# Predictions of a model fitted to DFT

rhombohedral ordered Mg0.5Zn0.5O (10-14) (R-3m, rhombohedral); ML-r2SCAN+rVV10; ionisation energy: 5.33 eV
triclinic Cs2TlTe2 (011) (P-1, triclinic); ML-r2SCAN; ionisation energy: 3.38 eV
orthorhombic K7NbP4 (010) (Pmn2_1, orthorhombic); ML-r2SCAN+rVV10; ionisation energy: 2.13 eV
trigonal Rb4Hf5O12 (10-10) (P-3, trigonal); ML-r2SCAN+rVV10; ionisation energy: 4.45 eV